ordered Hf0.75Ti0.25O2 (I-42m, tetragonal), Nb at the Hf position (Nb(Hf)) / ML-r2SCAN with HSE06 band edges (remark: further charges may be stable) / transition level ε(0/−) measured from the VBM 4.23 eV
Mg2O3Zn (P-3m1, trigonal), Au at the Mg position (Au(Mg)), at the allowed chemical potentials that minimize its formation energy / ML-r2SCAN with HSE06 band edges (remark: further charges may be stable) / formation energy with the Fermi level at midgap 2.45 eV
BeGe2P2(101) slab (P2_12_12_1, orthorhombic) / ML-r2SCAN+rVV10 / surface formation energy 1.20 J m⁻²
Ge(100) covered by TiPdGe / ML-r2SCAN with HSE06 band edges (remark: this method failed a lab check) / n-type barrier height 0.56 eV
ordered Cd0.2Zn0.8O (I-4m2, tetragonal), Li at the Cd position (Li(Cd)) / ML-DFT-HSE06 (remark: further charges may be stable) / transition level ε(0/−) measured from the VBM 0.18 eV
BePt8 (I4/mmm, tetragonal) / ML-DFT-r2SCAN / plasma energy ħω_p 6.65 eV
ZnO(000-1) covered by ScAs / ML-DFT-r2SCAN / interface energy per unit area -2.57 J m⁻²
ZnIn2Te4(100) (I-4)/Sr3Ti2O7(001) (I4/mmm) interface / ML-r2SCAN+rVV10 with HSE06 band edges / VBO (ZnIn2Te4 relative to Sr3Ti2O7) -0.42 eV